crystal	symmetry	case	theory	remark	result
Ca5Hf3Ga4CuRu	C2/m	-	ML-DFT-r2SCAN	-	bulk modulus B0 55 GPa
Mg2Ga3IrO8	P1	-	ML-DFT-r2SCAN	-	valence-band hole effective mass 4 m0
ordered Hg0.25Cd0.75S	P-43m	mercury-site sodium (Na_{Hg})	an ML model of the study of a defect (r2SCAN+rVV10, against HSE06's band edges, with one trapped carrier's self-interaction removed)	further charges may be stable	defect formation energy for a midgap Fermi level, minimized over the allowed atomic chemical potentials 0.7 eV
amorphous silicon aluminum titanium oxynitride (Al/(Si+Al+Ti) = 0.18, Ti/(Si+Al+Ti) = 0.12, N/(N+O) = 0.1)	-	-	ML-r2SCAN with HSE06's shift	a learned potential made the glass; this method failed a lab check	estimated Tauc band gap 4.3 eV
amorphous Ge0.34Sb0.33Te0.33	-	-	ML-r2SCAN+rVV10	a learned potential made the glass	Young's modulus 32 GPa
Rh3Pt3Ti2Bi4	C2/m	-	ML-r2SCAN+rVV10	-	bulk modulus B0 128 GPa
Ti2Pd/InAs(110) metal-semiconductor junction	-	-	ML-r2SCAN with HSE06 band edges	this method failed a lab check	Schottky barrier Φn -0.5 eV
ScSbS3	R-3m	-	ML-DFT-r2SCAN	-	average LTC at room temperature excluding isotope scattering, from r2SCAN Boltzmann transport calculations 4 W/m-K
Sr3B2N4	Pm-3m	Pr on Sr's site	an ML model of the study of a defect (r2SCAN, against HSE06's band edges, with one trapped carrier's self-interaction removed)	further charges may be stable	defect formation energy for a midgap Fermi level, minimized over the allowed atomic chemical potentials -0.5 eV
W(110) bonded to rhombohedral MoB2-type MoB2(01−12)	-	-	ML-r2SCAN+rVV10	this method failed a lab check	work of separation 4.6 J/m²
monolayer ZrS2 on CoSi2(111)	-	-	ML-r2SCAN+rVV10 with HSE06 band edges	this method failed a lab check	Schottky barrier Φn 0.4 eV
CuAu(101) bonded to CuAl2-type Mo2B(101)	-	-	ML-r2SCAN+rVV10	this method failed a lab check	work of separation 3.5 J/m²
CaOsSi2 (010)	P21/m	-	ML-DFT-r2SCAN	-	r²SCAN ΔE_ads(F) -2.2 eV
Y4BTe3 (151)	Cmmm	-	ML-DFT-r2SCAN	-	workfunction 3.2 eV
amorphous Si85Ti15 oxynitride with 29% N	-	-	an ML model of a learned potential	-	volumetric mass density 2.7 g/cm³
Mo(110) bonded to C-ended ζ-Fe2N-type W2C(110)	-	-	ML-r2SCAN+rVV10	this method failed a lab check	work of separation 4.4 J/m²